Estimated by a model fitted to DFT

When Immm V3B4(110) on Fm-3m PbTe(100) is calculated with ML-predicted r2SCAN+rVV10 (remark: this method failed a lab check: work of separation), the ideal work of separation (W_sep) is 1.44 J m⁻².